Output of a DFT surrogate for real and hypothetical materials

ML-hybrid DFT (HSE06) run on triclinic Na₂N₂O₄·8H₂O (P-1, #2) finished: estimated E_gap = 5.23 eV
ML-hybrid DFT (HSE06) run on monoclinic PuZrSeO₂F₂ (P2₁/c, #14) finished: estimated E_gap = 1.17 eV
ML-hybrid DFT (HSE06) run on triclinic Bi₂B₄O₅F₈ (P1, #1) finished: estimated E_gap = 6.36 eV
ML-DD-r2SCANH with spin-orbit coupling run on tetragonal LaNbO₄ (I4₁/a, #88) finished: estimated E_gap = 6.84 eV
ML-hybrid DFT (HSE06) run on monoclinic Li₂CuCl₄ (C2/m, #12) finished: estimated E_gap = 3.02 eV
ML-hybrid DFT (HSE06) run on Sr8AsP3I2Br2 (Pnn2) finished: estimated E_gap = 2.09 eV
ML-DD-RSH-CAM with spin-orbit coupling run on monoclinic InAc₃N₄ (Cm, #8) finished: estimated E_gap = 1.36 eV
ML-HSEsol run on SmMgAsO (R-3m) (remark: 4f levels left out) finished: estimated E_gap = 1.87 eV
ML-hybrid DFT (HSE06) run on trigonal K₃Tl(SeO₃)₂ (P-3, #147) finished: estimated E_gap = 4.32 eV
ML-HSEsol run on Mg2CuPSe4 (I-42m) finished: estimated E_gap = 1.86 eV
ML-hybrid DFT (HSE06) run on triclinic Ta₄Ga₈Sn₃O₂₆ (P1, #1) finished: estimated E_gap = 3.22 eV
ML-hybrid DFT (HSE06) run on monoclinic K₅ReO₆ (C2/m, #12) finished: estimated E_gap = 3.67 eV
ML-hybrid DFT (HSE06) run on Mg2Si4O11 (P-1) finished: estimated E_gap = 5.63 eV
ML-hybrid DFT (HSE06) run on CaPbAl4O8 (Imm2) finished: estimated E_gap = 5.30 eV
ML-hybrid DFT (HSE06) run on rhombohedral Al₃BC₃ (R3c, #161) finished: estimated E_gap = 2.37 eV
ML-HSEsol run on rhombohedral Sc₅V₃Cu₂Te₈ (R-3, #148) finished: estimated E_gap = 0.76 eV
ML-hybrid DFT (HSE06) run on monoclinic Na₂Si₄O₉ (P2₁/c, #14) finished: estimated E_gap = 6.56 eV
ML-hybrid DFT (HSE06) run on tetragonal La₂CuNb₂O₉ (I4/mmm, #139) finished: estimated E_gap = 2.72 eV
ML-hybrid DFT (HSE06) run on Ga2Fe3Cu12 (P42/nmc) finished: estimated E_gap = 0.00 eV
an ML model of an optimally tuned hybrid with spin-orbit coupling run on orthorhombic CsZrTi₃CuAg₁₂Se₁₅ (Cmcm, #63) finished: estimated E_gap = 1.97 eV
ML-hybrid DFT (HSE06) run on orthorhombic SrV₁₀O₁₅ (Cmce, #64) finished: estimated E_gap = 1.48 eV
ML-hybrid DFT (HSE06) run on triclinic MnSc₁₄ZrO₂₄ (P-1, #2) finished: estimated E_gap = 3.90 eV
ML-hybrid DFT (HSE06) run on rhombohedral Bi₆ZrO₁₂ (R-3, #148) finished: estimated E_gap = 0.00 eV
ML-hybrid DFT (HSE06) run on triclinic K₃Sr₂LiGaSi₃O₁₄ (P-1, #2) finished: estimated E_gap = 2.85 eV
ML-GW (G0W0 from r2SCAN) run on monoclinic Ca₅Al₃Sb₃O₁₄ (P2₁, #4) finished: estimated E_gap = 4.96 eV
ML-hybrid DFT (HSE06) run on monoclinic K₂InSi₄O₁₀(OH) (P2₁/m, #11) finished: estimated E_gap = 6.02 eV
ML-G0W0 with spin-orbit coupling run on Rb2AgVSe4 (Fddd) finished: estimated E_gap = 2.40 eV
ML-DD-r2SCANH with spin-orbit coupling run on cubic ZrTe₃O₈ (Ia-3, #206) finished: estimated E_gap = 5.52 eV
ML-hybrid DFT (HSE06) run on Ba2YMoO5N (Cmc21) finished: estimated E_gap = 3.72 eV
ML-hybrid DFT (HSE06) run on monoclinic Tm₂CuB₄O₁₀ (P2₁/c, #14) (remark: 4f levels left out) finished: estimated E_gap = 3.98 eV
ML-hybrid DFT (HSE06) run on cubic RaI₂ (Fm-3m, #225) finished: estimated E_gap = 4.49 eV
ML-hybrid DFT (HSE06) run on triclinic H₇C₃N₆ClO₂ (P-1, #2) finished: estimated E_gap = 4.42 eV